hexagonal Zr-Ni-Ga compound Zr$_2$Ni$_3$Ga in P6$_3$/mmc, (0001) slab by ML-r²SCAN → surface energy γ 1.92 J/m^2
orthorhombic CsErBeTe$_3$ (cesium erbium beryllium telluride) in Pna2$_1$ by ML-r2SCAN+rVV10 → effective hole mass 0.52 m₀
hexagonal Sr-La-Al compound SrLa$_5$Al$_3$ in P6$_3$/mcm, migration of the strontium vacancy, path: the easiest by ML-r2SCAN on a learned potential's paths → migration energy barrier 0.66 eV
HfZr2Rh in Cmcm by ML-r²SCAN → plasma energy ħω_p 3.19 eV
orthorhombic La$_2$TiSe$_5$ (lanthanum titanium selenide) in Pnma, neutral selenium-site vacancy, Se-rich conditions by ML-r2SCAN+rVV10 → E$_f$ 2.58 eV
orthorhombic sodium plumbate in Cmc2$_1$ by ML-evGW0 → estimated band gap 3.34 eV
Al$_2$O$_3$ with an Ir$_3$Ag metal gate, with 4.5 interfacial O atoms per nm² by ML-r²SCAN (remark: a learned potential made the glass) → work of separation with slabs frozen at the interface geometry 1.90 J/m^2
CaZnF$_4$(101) contacted by Pt(111), fit 2 by ML-r2SCAN+rVV10 with HSE06 band edges (remark: this method failed a lab check) → Φ$_{Bn}$ 3.76 eV